A fitted model's guesses for real and hypothetical materials.

When amorphous Al52La19Si16Sc13 oxide is calculated with ML-DFT (r2SCAN) (remark: a learned potential made the glass), the estimated Eg (with band tails) is 4.28 eV. When Sm3GaS6 [Pnnm] is calculated with ML-DD-RSH-CAM (remark: 4f levels left out), the estimated band gap is 1.88 eV. We ran ML-r2SCAN+rVV10 on monoclinic MoO2(10-1)/cubic ScPdSb(110), coincidence cell 2 (remark: this method failed a lab check) and found that its W_sep is 1.63 J m⁻². When I41/a AgTcO4(101) on F-43m InP(110) is calculated with ML-r2SCAN+rVV10 (remark: this method failed a lab check), the W_sep is 0.77 J m⁻².